Predictions of a model fitted to DFT for materials that may not exist (not first-principles results):

At the ML-r2SCAN level, Ti<sub>4</sub>Ge<sub>2</sub>N<sub>3</sub> (space group R-3m) shows a formation energy of -1.3 eV/atom.